Task: estimate the ML-HSE06 with spin–orbit coupling result for the Al₀.₃₇₅Ga₀.₆₂₅As₀.₆₈₇₅P₀.₃₁₂₅/Ga₀.₅In₀.₅P heterojunction, (110) orientation, at the in-plane lattice constant of InP (remark: this method failed a lab check).
Answer: band offset VBM(Al₀.₃₇₅Ga₀.₆₂₅As₀.₆₈₇₅P₀.₃₁₂₅) − VBM(In₀.₅Ga₀.₅P) 0.18 eV

Q: What does ML-HSE06 with spin–orbit coupling give for GaAs/Al0.625Ga0.375As on InP(001) (remark: this method failed a lab check)?
A: The band offset VBM(GaAs) − VBM(Al₀.₆₂₅Ga₀.₃₇₅As) is 0.36 eV.

Q: What does ML-HSE06 with spin–orbit coupling give for the In₀.₃₁₂₅Al₀.₆₈₇₅As₀.₆₈₇₅Sb₀.₃₁₂₅/In₀.₃₇₅Al₀.₆₂₅As₀.₁₈₇₅Sb₀.₈₁₂₅ heterojunction, (001) orientation, at the in-plane lattice constant of GaAs (remark: this method failed a lab check)?
A: The band offset VBM(In₀.₃₁₂₅Al₀.₆₈₇₅As₀.₆₈₇₅Sb₀.₃₁₂₅) − VBM(In₀.₃₇₅Al₀.₆₂₅As₀.₁₈₇₅Sb₀.₈₁₂₅) is -0.56 eV.

Q: What does ML-HSE06 with spin–orbit coupling give for the Al₀.₇₅Ga₀.₂₅As₀.₉₃₇₅P₀.₀₆₂₅/Ga₀.₂₅Al₀.₇₅Sb heterojunction, (001) orientation, at the in-plane lattice constant of In₀.₁₂₅Al₀.₈₇₅Sb (remark: this method failed a lab check)?
A: The band offset VBM(Al₀.₇₅Ga₀.₂₅As₀.₉₃₇₅P₀.₀₆₂₅) − VBM(Al₀.₇₅Ga₀.₂₅Sb) is -0.25 eV.